These calculated values have been blurred a little, so none is exact

{"formula": "HfO2", "sg": "Pca21", "case": "vacancy of Hf next to interstitial H", "xc": "approximate DFT-HSE06", "remark": "the host may rearrange around v_Hf–H_i(+2); a lower state of v_Hf–H_i(+2) may be missing; v_Hf(0) can rearrange into a lower defect; the host may rearrange around v_Hf(0); v_Hf can rearrange into a lower defect", "binding energy (positive if they attract) (v_Hf(0) + H_i(+1) + h⁺ → v_Hf–H_i(+2)) [eV]": 1.8}
{"formula": "Si (silicon)", "case": "complex of a substitutional Zn impurity and a substitutional Sb impurity (Zn_{Si}–Sb_{Si})", "xc": "approximate DFT-HSE06", "binding energy (positive if they attract) (Fermi level at the conduction band's bottom) [eV]": 1.42}
{"formula": "SiC (silicon carbide)", "sg": "F-43m, #216", "case": "interstitial He diffusion, 3C, neutral", "xc": "approximate DFT-HSE06", "migration barrier (in all three dimensions) [eV]": 1.34}
{"formula": "β-gallium oxide", "case": "complex of substitutional Fe on the Ga site and substitutional C on the O site (Fe_{Ga}–C_{O})", "xc": "approximate DFT-HSE06", "binding energy (positive if they attract) (Fermi level at mid-gap) [eV]": -0.04}
{"formula": "α-alumina", "sg": "R-3c, #167", "case": "complex of substitutional Mg on the Al site and substitutional Mg on the Al site (Mg_{Al}–Mg_{Al})", "xc": "approximate DFT-HSE06", "remark": "the host may rearrange around Mg_Al–Mg_Al(+2)", "transition level above valence band (+2/+1) [eV]": 0.25}
{"formula": "monoclinic ZrO2", "sg": "P21/c", "case": "C on O's site next to Mg on Zr's site", "xc": "approximate DFT-HSE06", "binding energy (positive if they attract) (C_O(+2) + Mg_Zr(-2) → C_O–Mg_Zr(0)) [eV]": 1.95}
{"formula": "CaF2 (calcium fluoride)", "sg": "Fm-3m, #225", "case": "complex of a F interstitial and substitutional Y on the Ca site (F_{i}–Y_{Ca})", "xc": "approximate DFT-HSE06", "remark": "the host may rearrange around Y_Ca–F_i(-2); the host may rearrange around Y_Ca(-1)", "binding energy (positive if they attract) (Fermi level at the conduction band's bottom) [eV]": 0}
{"formula": "tetragonal SrTiO3", "sg": "I4/mcm", "case": "Fe on Ti's site", "xc": "approximate DFT-HSE06", "remark": "sensitive to the host's soft mode; the perfect host can distort, which the reference lacks", "transition level above valence band (+1/-1) [eV]": 0.7}
{"formula": "In2O3 (indium oxide)", "sg": "Ia-3, #206", "case": "interstitial vanadium diffusion, bixbyite, +5 charge state", "xc": "approximate DFT-r2SCAN", "migration barrier (in all three dimensions) [eV]": 1.55}
{"formula": "InGaZnO4 (IGZO)", "sg": "P2/m, #10", "case": "complex of H at an interstitial site and an In-site vacancy (H_{i}–V_{In}), compositionally ordered alloy", "xc": "approximate DFT-HSE06", "remark": "the host may rearrange around v_In–H_i(+1)", "transition level above valence band (+1/-1) [eV]": 0.73}
{"formula": "c-boron nitride", "case": "complex of substitutional Si on the B site and substitutional Si on the B site (Si_{B}–Si_{B})", "xc": "approximate DFT-HSE06", "binding energy (positive if they attract) (Si_B(0) + Si_B(+1) → Si_B–Si_B(+1)) [eV]": 0.96}
{"formula": "AlN (aluminum nitride)", "case": "complex of H at an interstitial site and substitutional Li on the Al site (H_{i}–Li_{Al})", "xc": "approximate DFT-HSE06", "binding energy (positive if they attract) (Fermi level at the conduction band's bottom) [eV]": -1.02}
{"formula": "zinc-blende GaP", "sg": "F-43m", "case": "S on P's site next to a vacancy of Ga", "xc": "approximate DFT-HSE06", "transition level above valence band (0/-1) [eV]": 0.37}
{"formula": "alpha-quartz silica", "sg": "P3_221, #154", "case": "complex of H at an interstitial site and substitutional Mg on the Si site (H_{i}–Mg_{Si})", "xc": "approximate DFT-HSE06", "binding energy (positive if they attract) (Mg_Si(-2) + H_i(+1) → Mg_Si–H_i(-1)) [eV]": 4.21}
{"formula": "LaAlO3", "sg": "R-3c", "case": "Ti migration by the interstitial mechanism, rhombohedral, charge +2", "xc": "approximate DFT-r2SCAN", "remark": "At the highest saddle the closed shell isn't the lowest electronic state; If the spin changes on the way, to 2 unpaired electrons, the barrier in r2SCAN could be as low as 0.64 eV; If the spin changes on the way, to 2 unpaired electrons, the barrier in HSE06 could be as low as 0.59 eV", "migration barrier (along [1 2 -1]) [eV]": 1.31}
{"formula": "Cu2O (cuprous oxide)", "sg": "Pn-3m, #224", "case": "complex of an O-site vacancy and an O-site vacancy (V_{O}–V_{O})", "xc": "approximate DFT-HSE06", "binding energy (positive if they attract) (v_O(0) + v_O(0) + e⁻ → v_O–v_O(-1)) [eV]": 0.09}